ML estimates for real and hypothetical materials (not simulated directly)

We ran ML-r2SCAN+rVV10 shifted to the HSE06 gap on Hf7ZrSe7S8O (space group P-1) and found that its ideal PCE at 0.5 μm absorber thickness (direct transitions only) is 16.0 %.

When AgIrO2 (space group R-3m) is calculated with ML-r2SCAN shifted to the HSE06 gap, the ideal PCE at 0.5 μm absorber thickness (direct transitions only) is 9.9 %.

We ran ML-r2SCAN+U shifted to the HSE06 gap on NaCr3Si6Ag2O18 (space group C2/c, #15) and found that its ideal PCE at 0.5 μm absorber thickness (direct transitions only) is 0.0 %.

When NaIn(CO3)2 (space group R-3) is calculated with ML-r2SCAN shifted to the HSE06 gap, the ideal PCE at 0.5 μm absorber thickness (direct transitions only) is 0.0 %.